Estimates, from a fitted model

# ML-estimated energy gap [eV]; ML-estimated bulk modulus B [gigapascals]; ML-estimated thermal conductivity [W/(m K)]; ML-estimated atomic volume [Å³ per atom]; ML-estimated hardness [HV]
Al2BaS4 5.01 37.6 1.95 25.1 244
TlPd2.97Cu0.03Cl9 1.73 18.3 1.42 24.4 132
Tl2PtCl5.7Br0.3 1.95 18.8 0.54 26.4 79
Al0.9Ga0.1As0.1Sb0.9 1.46 58 10.7 28.2 417
Mn2TlBiSe2S4 0.94 37.9 0.85 23.4 151
Sr0.2Ba0.8AlBO3F2 7.57 73 3.19 11.99 450
K0.95Cs0.05F 10.37 31.0 3.83 19.73 31.0
Sb2Se0.2S2.8 1.58 28.1 0.95 24.5 90
Mn2InO4 1.93 161 5.4 11.92 776
AlBa2YTe5 1.46 32.3 0.64 35.0 200
Ag3InSe3 0.97 40.0 0.300 23.8 91
Sm3FeSe3O3 0.98 85 2.01 18.97 429
Rb2CdSi2O6 4.96 66 1.72 15.29 522
CsGeSnTe5 0.76 15.5 0.474 37.8 119
Cs3Bi0.9Sb1.1I9 1.82 12.7 0.227 46.5 51
In0.6Ga0.4Sb 0.33 51 6.1 31.8 323